Crystal  Symmetry  Theory  Remark  Result
rhombohedral La2O3 (11-20) surface  No. 155  ML-r2SCAN meta-GGA  -  surface formation energy 0.9 J/m^2
KSb0.5Nb0.5O3/Ca0.5Sr0.5HfO3 heterojunction, pseudomorphic on K0.5Na0.5NbO3(001)  -  an ML model of a dielectric-dependent hybrid+SOC  this method failed a lab check  conduction band offset (Sr0.5Ca0.5HfO3 relative to KNb0.5Sb0.5O3) 1.9 eV
orthorhombic Gd2Ru2In  No. 71  ML-r2SCAN meta-GGA  -  ΔE_f -0.4 eV per atom
AlGaN2(110) [wurtzite (10-10)] on SrNb2O6(101)  -  ML-r²SCAN+rVV10 with HSE06 band edges  -  valence band offset (AlGaN2 relative to SrNb2O6) 1.9 eV